hexagonal GaN (10-10) with a Ca (111) overlayer / ML-r²SCAN+rVV10 with HSE06 band edges (remark: this method failed a lab check) / electron barrier 1.16 eV
PbSb2O6 (10-12) with an InTe (100) overlayer / ML-r²SCAN+rVV10 with HSE06 band edges (remark: this method failed a lab check) / electron barrier 0.84 eV
Bi2Te3 (0001) with a LaRh (010) overlayer / ML-r²SCAN+rVV10 with HSE06 band edges (remark: this method failed a lab check) / electron barrier -0.64 eV
Te (10-10) with a Co2Si (101) overlayer / ML-r²SCAN+rVV10 with HSE06 band edges (remark: this method failed a lab check) / electron barrier 0.27 eV